Approximate values from a learned model for real and hypothetical materials.

formula & symmetry & case & functional & result \\
\hline
trigonal zinc protactinium bromide (ZnPaBr$_{6}$) & P-31c, No. 163 & - & ML-HSE06 hybrid DFT & estimated band gap 3.02 eV \\
monoclinic gadolinium protactinium oxide (GdPa$_{3}$O$_{9}$) & P2$_{1}$/m, No. 11 & neutral vacant oxygen site, O-rich & ML-r2SCAN meta-GGA & energy of formation 5.46 eV \\
orthorhombic lanthanum telluride (La$_{2}$Te$_{5}$) & Cmcm, No. 63 & (101) facet & ML-r2SCAN meta-GGA & surface energy 0.35 J/m² \\
tetragonal Br12 Cu2 Hg1 Na12 O3 & P4$_{2}$/m, No. 84 & (120) facet & ML-r2SCAN meta-GGA & ionization potential (IP) 5.34 eV \\
tetragonal lithium calcium magnesium phosphide (Li$_{4}$Ca$_{3}$MgP$_{4}$) & P4/nmm, No. 129 & - & ML-HSE06 hybrid DFT & estimated band gap 1.72 eV \\
monoclinic yttrium bismuth oxide (Y$_{3}$BiO$_{6}$) & C2/c, No. 15 & (110) facet & ML-r2SCAN meta-GGA & ionization potential (IP) 4.82 eV \\
monoclinic Ba-Hf-Zr-Au compound Ba$_{8}$HfZr$_{3}$Au$_{4}$ & Cm, No. 8 & - & ML-r2SCAN meta-GGA & intraband plasma frequency 1.44 eV \\
Zr$_{2}$Rh/Si(111) & - & - & ML-r2SCAN meta-GGA & interface energy -0.66 J/m² \\